Predictions of a model fitted to DFT for known or invented materials

According to ML-r2SCAN+rVV10 with HSE06 band edges, monolayer GaS on Pb(110) (remark: this method failed a lab check) has an n-SBH of 0.42 eV.